Compound; Space group; System; Functional; Remark; Transition level above valence band (+1/0) [eV]
IrCu3H6; Im-3m, #229; Se replacing H; ML-r2SCAN with HSE06 band edges; further charges may be stable; 1.16
Ca4V2O9; P21; interstitial O; ML-r2SCAN with HSE06 band edges; further charges may be stable; 1.18
Al2O3; R-3c, #167; Ti replacing Al; ML-r2SCAN; further charges may be stable; 4.27
SbO(AsO4); P2_12_12_1, #19; S replacing Sb; ML-HSE06; further charges may be stable; 2.57
CaO2; C2/c, #15; F replacing O; ML-DD-RSH-CAM; further charges may be stable; 2.43
Zn4SeS3; P-43m, #215; Al replacing Zn; ML-r2SCAN with HSE06 band edges; further charges may be stable; 2.99
RbNb2PSe10; Cm, #8; Cl replacing Se; ML-HSE06; further charges may be stable; 0.64
CaPd2O2; I4_1/amd, #141; interstitial Ca; ML-r2SCAN with HSE06 band edges; further charges may be stable; 1.92
BiInS; Pnma, #62; Te replacing Bi; ML-r2SCAN+rVV10 with HSE06 band edges; further charges may be stable; 1.10
CdZn3Se4; P6_3mc, #186; interstitial Cd; ML-r2SCAN+rVV10 with HSE06 band edges; further charges may be stable; 1.85
CdZnTe2; R3m, #160; Al replacing Zn; ML-r2SCAN+rVV10 with HSE06 band edges; further charges may be stable; 1.67
CaAlO(BO3); Ccc2; Be on B's site; ML-r2SCAN with HSE06 band edges; further charges may be stable; 1.27